InSiPS in Cmc2_1 by ML-r2SCAN and r2SCAN+rVV10 => electronic permittivity 9.2
LaCs9Te6 in I4/m by ML-HSE06 => electronic permittivity 3.89